Estimated by a model fitted to DFT

## α-quartz SiO2 (P3221), substitutional magnesium on the silicon sublattice paired with a niobium atom occupying a silicon site
ML-estimated HSE06 results
remark: shallow levels aren't counted
E_C − ε(0/-1): 5.43 eV